Surrogate-model predictions

CaF2 (space group Fm-3m), As occupying one F site adjacent to an interstitial Cr atom | ML-estimated HSE06 | binding energy (positive if they attract) (As_F(+4) + Cr_i(+3) → As_F–Cr_i(+7)): -2.48 eV
wurtzite GaN, aluminum replacing a gallium atom paired with hafnium at a gallium site | ML-estimated HSE06 | stabilization energy of the pair in Al_Ga(0) + Hf_Ga(+1) → Al_Ga–Hf_Ga(+1): 0.02 eV
wurtzite ZnO, V_O-Cu_i pair | ML-predicted HSE06 | binding energy for v_O(+2) + Cu_i(+1) → v_O–Cu_i(+3): -0.65 eV
α-Al2O3, Mg on Al's site next to Na on Al's site | estimated HSE06 (remark: shallow levels aren't counted) | thermodynamic charge transition level (-1/-2) from the valence band: 1.75 eV
quartz-type GeO2, interstitial Ge beside an extra, interstitial C atom | estimated HSE06 | charge-neutral pair binding energy: 3.6 eV
germanium, interstitial H next to interstitial Mn | ML-predicted HSE06 | defect-pair binding energy for H_i(-1) + Mn_i(+1) → H_i–Mn_i(0): 1.63 eV
4H-SiC (space group P63mc), complex of B on the Si site and a N_i interstitial | estimated HSE06 | fixed-charge binding energy for B_Si(-1) + N_i(0) → B_Si–N_i(-1): 1.17 eV
ZrSiO4 (space group I41/amd), Ca-on-Zr substitution paired with Ni at a site normally held by Zr at nearest-neighbour distance | ML-HSE06 (remark: shallow levels aren't counted) | transition level below conduction band (-2/-3): 4.35 eV
rock-salt MgO, Cr_int^0 | ML-r2SCAN | migration enthalpy: 0.42 eV
silicon, nearest-neighbour configuration of an extra O atom between lattice sites and the Pd-on-Si substitution | ML-HSE06 | binding energy (positive if they attract) (Pd_Si(+1) + O_i(0) → Pd_Si–O_i(+1)): 0.36 eV
2H-MoS2 (space group P63/mmc), C occupying one Mo site next to substitutional F on the S site | ML-predicted HSE06 (remark: shallow levels aren't counted) | thermodynamic charge transition level (0/-1) from the valence band: 0.55 eV
2H-WSe2 (space group P63/mmc), complex of Ga on the W sublattice and a single Cl interstitial at nearest-neighbour separation | ML-predicted HSE06 | association energy for Ga_W(-2) + Cl_i(+1) → Ga_W–Cl_i(-1): 1.4 eV
SiGe, ordered as zinc blende (the real alloy is random), single Si interstitial paired with the Cr_i defect at nearest-neighbour distance | surrogate HSE06 (remark: shallow levels aren't counted) | transition level above valence band (+2/+1): 0.25 eV
rutile TiO2, Mg on Ti's site next to interstitial C | ML-predicted HSE06 (remark: shallow levels aren't counted) | thermodynamic +2/0 level above the valence band: 2.35 eV
HfO2 (space group Pca21), one Se atom in place of a host O atom and the Hf monovacancy side by side | ML-predicted HSE06 | binding energy associated with Se_O(+2) + v_Hf(-2) → Se_O–v_Hf(0): 5.43 eV
cubic diamond (C), interstitial Cu next to interstitial Mn | ML-HSE06 | pair binding energy at total charge 0: 2.97 eV
zinc-blende InP, Ga on P's site next to S on P's site | ML-estimated HSE06 (remark: shallow levels aren't counted) | +2/+1 thermodynamic level (from VBM): 0.26 eV
In0.5Ga0.5As, with In and Ga in alternate (001) planes (the real alloy is mostly random), single Ga vacancy adjacent to a single Cl interstitial | surrogate HSE06 (remark: shallow levels aren't counted) | 0/-1 ionization level above the VBM: 0.19 eV
InGaZnO4 (space group P2/m), Pt migration by the interstitial mechanism, ordered crystalline, charge +4 | surrogate HSE06 | migration barrier: 1.93 eV
ZrO2 (space group P42/nmc), interstitial antimony diffusion, tetragonal, charge -1 | ML-HSE06 | migration barrier: 1.04 eV
HfSiO4, interstitial Mn atoms in the +3 charge state, zircon-type | estimated r2SCAN | hopping barrier for long-range diffusion: 0.72 eV
HfZrO4 (space group Pc), Be on Hf's site next to C on Hf's site, an ordered alloy | ML-HSE06 (remark: shallow levels aren't counted) | CBM-referenced depth of ε(0/-2): 3.97 eV
SnO2, interstitial Zr in the +2 charge state, rutile | ML-estimated HSE06 | migration energy: 1.54 eV
cuprite Cu2O, F on O's site next to Na on Cu's site | ML-estimated HSE06 | charge-conserving binding energy for F_O(-1) + Na_Cu(0) → F_O–Na_Cu(-1): 0.42 eV